Crystal  Space group  System  Theory  Remark  Result
amorphous Ni89B5Y4Ba2 oxynitride with 22% N  -  -  ML-r2SCAN+rVV10  a learned potential made the glass  density 5.59 g/cm³
Fm-3m Al(111) on R-3m CuFeO2(01-12)  -  -  ML-r2SCAN+rVV10 with HSE06 band edges  this method failed a lab check  electron barrier 0.81 eV
Li<sub>5</sub>Bi<sub>4</sub>S<sub>9</sub>  I4/mmm, tetragonal  (101) face  ML-r2SCAN+rVV10  -  surface energy 0.43 J/m2
strontium thioaluminate (SrAl<sub>2</sub>S<sub>4</sub>)  I-4, tetragonal  -  ML-DD-RSH-CAM with spin-orbit coupling  -  estimated band gap 5.69 eV